Predictions of a model fitted to DFT for known or invented materials (not calculations):

| crystal | space group | case | theory | remark | result |
|---|---|---|---|---|---|
| MoONH | P3m1, #156 | missing hydrogen atom | an ML model of the study of a defect (r2SCAN+rVV10, against HSE06's band edges) | further charges may be stable | E_form (mid-gap Fermi level, growth conditions favoring the defect) 0.62 eV |
| YN | P42/mnm, #136 | erbium replacing yttrium, in the growth that favours it most | ML-r2SCAN with HSE06 band edges | further charges may be stable | energy of defect formation with the Fermi level at the gap centre 0.22 eV |
| Cu3In2GaSe6 | C2, #5 | zirconium replacing copper | an ML model of the study of a defect (r2SCAN, against HSE06's band edges) | further charges may be stable | E_form (mid-gap Fermi level, growth conditions favoring the defect) 2.06 eV |
| ordered GaAs0.5P0.5 | R3m, #160 | hydrogen interstitial defect, in the growth that favours it most | ML-r2SCAN with HSE06 band edges | further charges may be stable | energy of defect formation with the Fermi level at the gap centre 2.20 eV |